Approximate values: calculated results with some random noise added.

Approximate DFT-HSE06 predicts the E<sub>seg</sub> (relative to bulk In<sub>0.5</sub>Ga<sub>0.5</sub>As) for Be incorporated on Ga or In sites at the In<sub>0.5</sub>Ga<sub>0.5</sub>As/InP(001) heterojunction interface (sheet concentration of 1.43×10¹⁴ atoms/cm²) to be about 0.0 eV.
Property: E<sub>seg</sub> (relative to bulk GaAs); system: Be incorporated on Al or Ga sites at the Al<sub>0.5</sub>Ga<sub>0.5</sub>As/GaAs(001) heterojunction interface (sheet concentration of 1.56×10¹⁴ atoms/cm²); approximate DFT-HSE06 value: about -0.02 eV.
Property: E<sub>seg</sub> (relative to bulk Si<sub>0.75</sub>Ge<sub>0.25</sub>); system: substitutional Mg on Ge or Si sites at the Si/Si<sub>0.75</sub>Ge<sub>0.25</sub>(001) heterointerface (sheet concentration of 1.66×10¹⁴ atoms/cm²) (remark: the alloy is an ordered stand-in); approximate DFT-r2SCAN value: -0.02 eV.
Here the E<sub>seg</sub> (relative to bulk In<sub>0.5</sub>Ga<sub>0.5</sub>As) for Ge incorporated on Ga or In sites at the In<sub>0.5</sub>Ga<sub>0.5</sub>As/InP(001) heterojunction interface (sheet concentration of 1.43×10¹⁴ atoms/cm²) is given by approximate DFT-HSE06 as 0.05 eV.
For the segregation energy relative to bulk silicon for substitutional S on Ge or Si sites at the Si<sub>0.5</sub>Ge<sub>0.5</sub>/Si(110) interface (sheet concentration of 1.19×10¹⁴ atoms/cm²) (remark: the alloy is an ordered stand-in), the approximate DFT-r2SCAN value is about -0.05 eV.
The approximate DFT-HSE06 value of the E<sub>seg</sub> (relative to bulk GaN) for B incorporated on Al or Ga sites at the AlN/GaN(0001) heterojunction interface (sheet concentration of 2.85×10¹⁴ atoms/cm²) is -0.03 eV.
At the approximate DFT-r2SCAN level, the E<sub>seg</sub> (relative to bulk In<sub>0.5</sub>Al<sub>0.5</sub>As) for B in place of Al, Ga or In at the interface of In0.5Al0.5As on In0.5Ga0.5As(001) (1.44×10¹⁴ per cm²) is about -0.10 eV.
Question: For Sn in place of Ge or Si at the interface of Si0.5Ge0.5 on Si(110) (1.19×10¹⁴ per cm²) (remark: the alloy is an ordered stand-in), what is the E<sub>seg</sub> (relative to bulk Si<sub>0.5</sub>Ge<sub>0.5</sub>) in approximate DFT-HSE06? Answer: about 0.04 eV.
For the E<sub>seg</sub> (relative to bulk Si<sub>0.75</sub>Ge<sub>0.25</sub>) for substitutional Be on Ge or Si sites at the Si<sub>0.75</sub>Ge<sub>0.25</sub>/Si(110) interface (sheet concentration of 1.19×10¹⁴ atoms/cm²) (remark: the alloy is an ordered stand-in), the approximate DFT-HSE06 value is about 0.08 eV.
Checked the approximate DFT-r2SCAN segregation energy relative to bulk germanium for Na in an interfacial interstitial site of the Ge-on-Si(110) heterostructure (sheet concentration of 0.8×10¹⁴ atoms/cm²) and got about 0.0 eV.
If you need the segregation energy relative to bulk silicon for Mg substituting for Si at the interface between GaP and the Si(001) substrate (sheet concentration of 1.69×10¹⁴ atoms/cm²), approximate DFT-HSE06 gives about -1.5 eV.
Next is O_i at the Si<sub>0.75</sub>Ge<sub>0.25</sub>/Si(110) heterointerface (sheet concentration of 1.19×10¹⁴ atoms/cm²) (remark: the alloy is an ordered stand-in), where approximate DFT-r2SCAN puts the E<sub>seg</sub> (relative to bulk Si<sub>0.75</sub>Ge<sub>0.25</sub>) at about 0.07 eV.
At the approximate DFT-HSE06 level, the segregation energy relative to bulk germanium for P in place of Ge at the interface of GaAs on Ge(110) (1.46×10¹⁴ per cm²) is -0.11 eV.
In this work, the E<sub>seg</sub> (relative to bulk Al<sub>0.25</sub>Ga<sub>0.75</sub>As) for an interstitial fluorine atom at the interface of Al<sub>0.25</sub>Ga<sub>0.75</sub>As grown on (001)-oriented GaAs (sheet concentration of 1.56×10¹⁴ atoms/cm²) at the approximate DFT-r2SCAN level is -0.01 eV.
The approximate DFT-HSE06 functional places the E<sub>seg</sub> (relative to bulk GaN) for B in place of Al or Ga at the interface of Al0.25Ga0.75N on GaN(0001) (2.85×10¹⁴ per cm²) at -0.07 eV.
